Machine-learning estimates, not calculations

formula, space group, system, method, remark, result
monoclinic HfO2, #14, Li–As complex (Li_{i}–As_{O}), surrogate HSE, shallow levels aren't counted, transition level above valence band (+6/+4) 1.49 eV
alpha-Al2O3, #167, Mn–Ge complex (Mn_{i}–Ge_{Al}), surrogate HSE, shallow levels aren't counted, transition level above valence band (+2/+1) 4.6 eV
4H-SiC, #186, Sb–B complex (Sb_{C}–B_{C}), surrogate HSE, shallow levels aren't counted, transition level above valence band (+2/+1) 0.37 eV
Ga1 N1, -, gallium divacancy (Vac_{Ga}–Vac_{Ga}), ML-HSE, shallow levels aren't counted, transition level above valence band (+1/0) 0.5 eV